Surrogate-model predictions

* wurtzite aluminum nitride (P63mc), Na_Al–Cr_i complex: ML-estimated HSE06 hybrid DFT binding energy E_b (Na_Al[−2] + Cr_i[+2] -> (Na_Al-Cr_i)[0], positive = bound) 3.14 eV
* beta-gallium(III) oxide (C2/m), P_O–Zn_Ga complex: estimated HSE06 hybrid DFT binding energy E_b (n-type limit, E_F = E_c, positive = bound) -0.45 eV
* beta-silicon nitride, Fe_Si–Zr_Si complex: ML-HSE06 hybrid DFT binding energy E_b (Fe_Si[−1] + Zr_Si[0] -> (Fe_Si-Zr_Si)[−1], positive = bound) 0.2 eV
* sinoite (disilicon dinitride oxide), B_Si–Co_i complex: ML-HSE06 hybrid DFT binding energy E_b (E_F = E_v + E_g/2, positive = bound) 1.42 eV
* monoclinic hafnia, Nb_Hf–Be_i complex: ML-predicted HSE06 hybrid DFT binding energy E_b (Nb_Hf[−1] + Be_i[+2] -> (Nb_Hf-Be_i)[+1], positive = bound) 1.1 eV
* wurtzite ZnO (P63mc), Cd on Zn's site next to Mg on Zn's site: surrogate HSE06 hybrid DFT binding energy E_b (p-type limit, E_F = E_v, positive = bound) 0.03 eV
* 4H-silicon carbide, P_Si–v_C complex: surrogate HSE06 hybrid DFT binding energy E_b (neutral pair from neutral constituents, positive = bound) 2.41 eV
* anatase titanium dioxide, Be_Ti–Cu_i complex: ML-predicted HSE06 hybrid DFT binding energy E_b (neutral pair from neutral constituents, positive = bound) 4.68 eV
* zinc-blende indium phosphide (F-43m), Ti_In–v_P complex: estimated HSE06 hybrid DFT binding energy E_b (Ti_In[0] + v_P[+1] -> (Ti_In-v_P)[+1], positive = bound) 0.38 eV
* zinc-blende CdTe (F-43m), Li on Cd's site next to Na on Cd's site: ML-estimated HSE06 hybrid DFT binding energy E_b (Li_Cd[−1] + Na_Cd[−1] + h⁺ -> (Li_Cd-Na_Cd)[−1], positive = bound) -0.05 eV
* 2H-WS2 (P63/mmc), Ta on W's site next to interstitial K: surrogate HSE06 hybrid DFT binding energy E_b (p-type limit, E_F = E_v, positive = bound) 0.47 eV
* zinc-blende aluminum arsenide (F-43m), Zr_Al–H_i complex: ML-estimated HSE06 hybrid DFT binding energy E_b (neutral pair from neutral constituents, positive = bound) 2.26 eV
* HfZrO4 (HZO) (Pc), C_Zr–N_O complex, ordered alloy: ML-estimated HSE06 hybrid DFT binding energy E_b (C_Zr[0] + N_O[+3] -> (C_Zr-N_O)[+3], positive = bound) 3.04 eV
* diamond cubic Si (Fd-3m), interstitial Co next to interstitial Mn: ML-estimated HSE06 hybrid DFT binding energy E_b (Co_i[+1] + Mn_i[+1] -> (Co_i-Mn_i)[+2], positive = bound) 0.06 eV
* wurtzite gallium nitride, As_Ga–Zn_Ga complex: ML-predicted HSE06 hybrid DFT binding energy E_b (As_Ga[0] + Zn_Ga[−1] -> (As_Ga-Zn_Ga)[−1], positive = bound) 0.17 eV
* α-aluminum oxide (R-3c), La_Al–Be_i complex: ML-estimated HSE06 hybrid DFT binding energy E_b (La_Al[+1] + Be_i[+2] -> (La_Al-Be_i)[+3], positive = bound) -0.31 eV
* tetragonal strontium titanate, K dopant on a Ti site next to a Ba dopant on a Sr site: surrogate HSE06 hybrid DFT binding energy E_b (Ba_Sr[0] + K_Ti[+1] -> (Ba_Sr-K_Ti)[+1], positive = bound) 0.01 eV
* zinc-blende gallium arsenide, Fe_Ga–v_As complex: ML-HSE06 hybrid DFT binding energy E_b (Fe_Ga[−1] + v_As[0] -> (Fe_Ga-v_As)[−1], positive = bound) 0.88 eV
* zinc-blende SiGe (F-43m), N on Si's site next to interstitial O, an ordered alloy: ML-predicted HSE06 hybrid DFT binding energy E_b (p-type limit, E_F = E_v, positive = bound) 0.63 eV
* zinc-blende gallium antimonide, Al_Ga–Br_Sb complex: ML-predicted HSE06 hybrid DFT binding energy E_b (Al_Ga[0] + Br_Sb[+1] -> (Al_Ga-Br_Sb)[+1], positive = bound) 0.23 eV
* 2H-molybdenum disulphide (P63/mmc), Al_Mo–In_Mo complex: estimated HSE06 hybrid DFT binding energy E_b (Al_Mo[−1] + In_Mo[−1] -> (Al_Mo-In_Mo)[−2], positive = bound) -0.16 eV
* rock-salt magnesium oxide, Ge_Mg–Li_Mg complex: ML-estimated HSE06 hybrid DFT binding energy E_b (E_F = E_v + E_g/2, positive = bound) 1.01 eV
* wurtzite beryllium oxide (P63mc), Co_i–F_i complex: ML-estimated HSE06 hybrid DFT binding energy E_b (Co_i[−1] + F_i[−3] -> (Co_i-F_i)[−4], positive = bound) 0.38 eV
* cubic yttria, Ga_Y–W_Y complex: surrogate HSE06 hybrid DFT binding energy E_b (Ga_Y[0] + W_Y[+1] -> (Ga_Y-W_Y)[+1], positive = bound) 0.42 eV